Surrogate-model predictions

cuprite Cu$_{2}$O, Co$_{i}$ diffusion, q=0; estimated r²SCAN; migration barrier: 0.31 eV
zinc-blende InP, Ga$_{i}$ diffusion, q=-1; surrogate r²SCAN; migration barrier: 1.02 eV
GaP (F-43m), Zr migration by the interstitial mechanism, zinc-blende, charge +1; ML-r²SCAN; migration barrier: 1.78 eV
fluorite-type CaF$_{2}$, vacancy-mediated Zr diffusion on the Ca sublattice, q=-2; ML-r²SCAN; migration barrier: 2.48 eV